Task: estimate the ML-r2SCAN+U on a learned potential's paths result for O vacancy diffusion in NaMn₃O₆ (space group Cmcm, No. 63) (ion charge: -2, path: the easiest).
Answer: migration barrier 1.0 eV